Machine-learning estimates, not calculations

Formula; Functional; Remark; W_sep [J/m^2]
YAg(111) [Pm-3m] grown on HoNiSb(110) [F-43m]; ML-predicted r2SCAN+rVV10; this method failed a lab check: work of separation; 2.16
Pa-3 PdAs2(100) on Im-3m Ta(100); ML-predicted r2SCAN+rVV10; -; 3.88
NbGe2(10-10) [P6222] grown on LaSb(100) [Fm-3m]; ML-predicted r2SCAN+rVV10; -; 1.49
Pt(100) [Fm-3m] grown on ScAl3(110) [Pm-3m]; ML-predicted r2SCAN+rVV10; -; 5.52
FePt(101) [P4/mmm] grown on CrSBr(001) [Pmmn]; ML-predicted r2SCAN+rVV10; this method failed a lab check: work of separation; 0.32
Immm CsS(010) on P-3m1 MgBr2(0001); ML-predicted r2SCAN+rVV10; -; 0.17
Zr5Si3(10-10) [P63/mcm] grown on CuS2(100) [Pa-3]; ML-predicted r2SCAN+rVV10; -; 4.24
Sc(0001) on MoO2(010) (tugarinovite structure); ML-predicted r2SCAN+rVV10; this method has passed no lab check, and failed one on pairs that react; 4.09
PtSb(10-10) [P63/mmc] grown on ZnAl2O4(110) [Fd-3m]; ML-predicted r2SCAN+rVV10; this method failed a lab check: work of separation; 1.08
Ta(110)/Si-ended CoSi(111) interface; ML-predicted r2SCAN+rVV10; this method has passed no lab check, and failed one on pairs that react; 4.75
In2Ge2O7(111) [C2/m] grown on HfSiO4(110) [I41/amd]; ML-predicted r2SCAN+rVV10; -; 1.56
Mo(110) on CaF2(110) (fluorite structure); ML-predicted r2SCAN+rVV10; this method failed a lab check: a work of adhesion's change between two substrates; 0.66